Output of a DFT surrogate for possibly hypothetical materials (not calculations):

Calculations on Ni<sub>2</sub>Y<sub>2</sub>B<sub>2</sub>CN (P4mm, tetragonal) with ML-r²SCAN yield an incompressibility of 183 GPa.
Calculations on a film of Nb<sub>3</sub>In on AlN(000-1) with ML-r2SCAN with HSE06 band edges (remark: this method failed a lab check) yield an electron Schottky barrier of 1.91 eV.
With ML-r²SCAN, we obtain for BaRh3In2 (P6/mmm) a bare plasma frequency ω<sub>pl</sub> of 4.41 eV.
Calculations on non-crystalline Ni<sub>89</sub>P<sub>5</sub>Si<sub>6</sub> with ML-r²SCAN (remark: a learned potential made the glass; the modulus is about 15% above a fully relaxed glass's) yield a Young's modulus of elasticity of 125 GPa.
Calculations on monolayer WSi2N4 on Cr(100) with ML-r2SCAN+rVV10 yield an unrelaxed interfacial cleavage energy of 1.25 J/m^2.
With ML-r2SCAN+U and HSE06, we obtain for ScFeSr<sub>2</sub>O<sub>5</sub> (Imma, orthorhombic) an optical dielectric constant of 3.95.
Calculations on a Ca(110)/tetragonal PbTiO<sub>3</sub>(100) Schottky contact with ML-r2SCAN+rVV10 with HSE06 band edges (remark: this method failed a lab check) yield an electron Schottky barrier of 0.10 eV.
With ML-r2SCAN+rVV10 with HSE06 band edges, we obtain for the Cu<sub>2</sub>ZnSnSe<sub>4</sub>(100)/Cu<sub>2</sub>CdSnS<sub>4</sub>(001) interface a valence band offset (film relative to the substrate) of -0.17 eV.
Calculations on ordered In<sub>0.25</sub>Al<sub>0.75</sub>P (P-43m, cubic) with ML-r²SCAN yield an electronic contribution to the dielectric constant from r2SCAN of 7.89.
Calculations on K(110) on a HfSiO<sub>4</sub>(100) substrate with ML-r2SCAN+rVV10 (remark: this method failed a lab check) yield an ideal work of separation (W<sub>sep</sub>) of 0.54 J/m^2.
Calculations on Sc(0001) on a Ni<sub>2</sub>Si(101) substrate with ML-r2SCAN+rVV10 (remark: this method failed a lab check) yield an ideal work of separation (W<sub>sep</sub>) of 4.13 J/m^2.
With ML-r2SCAN+rVV10, we obtain for Hf<sub>0.66</sub>Zr<sub>0.19</sub>Lu<sub>0.11</sub>Si<sub>0.04</sub>O<sub>1.945</sub> glass (remark: a learned potential made the glass) a volumetric mass density of 8.45 g/cm³.
Calculations on Pm-3m TmIn3(111) on I-42m Zr3GeO8(103) with ML-r2SCAN+rVV10 with HSE06 band edges (remark: this method failed a lab check; 4f levels left out) yield an electron Schottky barrier of 1.61 eV.
Calculations on Pt<sub>5</sub>Pd<sub>9</sub>SnFe<sub>6</sub>Ti<sub>2</sub> (P-31m, trigonal) with ML-GGA-PBEsol yield a predicted electronic band gap of 0.00 eV.
With ML-r2SCAN+rVV10 with HSE06 band edges, we obtain for a Ga(010) contact to ML BiOCl (remark: this method failed a lab check) an electron Schottky barrier of -0.19 eV.
Calculations on Ta<sub>0.9</sub>Be<sub>0.1</sub>O<sub>2.35</sub>/GaP with ML-r2SCAN with hybrid band edges (remark: a learned potential made the glass; this method failed a lab check) yield a conduction-band offset ΔE<sub>c</sub> (barrier for electrons) of 0.67 eV.